Rough figures, taken from calculations and perturbed at random.

What does approximate HSE06 give for the binding energy (isolated defects minus complex) for neutral defects of a carbon–silicon divacancy (V_{C}–V_{Si}) in 3C-silicon carbide (remark: v_Si can rearrange into a lower defect)? 4.40 eV.
In the case of the zinc–hydrogen complex (Zn_{In}–Hᵢ) in InP (indium phosphide), the binding energy (isolated defects minus complex) for neutral defects from approximate HSE06 is 2.15 eV.
The approximate HSE06 data give the binding energy (isolated defects minus complex) for neutral defects for Cu on Ga's site next to Si on As's site in zinc-blende GaAs (F-43m) (remark: Cu_Ga–Si_As can rearrange into a lower defect) as 0.7 eV.
When the nitrogen–phosphorus complex (N_{O}–P_{Ge}) in quartz-type germanium dioxide is treated with approximate HSE06, the binding energy (isolated defects minus complex) for neutral defects is 3.02 eV.
As for Ca on Al's site next to S on N's site in wurtzite AlN (P63mc), the binding energy (isolated defects minus complex) for neutral defects with approximate HSE06 comes out at about 4.67 eV.
With exchange and correlation described by approximate HSE06, the binding energy (isolated defects minus complex) for neutral defects for the vacancy–hydrogen complex (V_{Ga}–Hᵢ) in InGaZnO₄ (IGZO) (#10, ordered alloy phase) (remark: the host may rearrange around v_Ga–H_i(0); the host may rearrange around v_Ga(0); v_Ga can rearrange into a lower defect) is 3.07 eV.
Density functional theory with approximate HSE06 puts the binding energy (isolated defects minus complex) for neutral defects for the tantalum–yttrium complex (Ta_{Hf}–Y_{Hf}) in HfZrO₄ (HZO) (#7, ordered alloy phase) at about 4.1 eV.
With the approximate HSE06 functional, the binding energy (isolated defects minus complex) for neutral defects for Cu on Zn's site next to F on O's site in wurtzite ZnO (P63mc) works out to 0.95 eV.
For the binding energy (isolated defects minus complex) for neutral defects for N on O's site next to O on N's site in Si2N2O (Cmc21), the approximate HSE06 value is about 4.04 eV.
Based on approximate HSE06, the binding energy (isolated defects minus complex) for neutral defects for the zinc–vacancy complex (Zn_{Ga}–V_{In}) in InGaZnO₄ (IGZO) (#10, ordered alloy phase) (remark: Zn_Ga–v_In(0) can rearrange into a lower defect; the host may rearrange around Zn_Ga–v_In(0); Zn_Ga–v_In can rearrange into a lower defect; the host may rearrange around v_In(0)) is estimated at 0.61 eV.
With the approximate HSE06 functional, the binding energy (isolated defects minus complex) for neutral defects for the nitrogen–fluorine complex (N_{O}–Fᵢ) in c-indium oxide (remark: N_O–F_i(0) can rearrange into a lower defect; the host may rearrange around N_O–F_i(0); N_O–F_i can rearrange into a lower defect; F_i can rearrange into a lower defect) works out to 1.0 eV.
The binding energy (isolated defects minus complex) for neutral defects obtained with approximate HSE06 for the magnesium–sulfur complex (Mg_{Ga}–S_{P}) in GaP (gallium phosphide) is about 2.98 eV.
Using approximate HSE06, we find that the binding energy (isolated defects minus complex) for neutral defects for the oxygen–phosphorus complex (O_{P}–P_{In}) in InP (indium phosphide) is 1.89 eV.
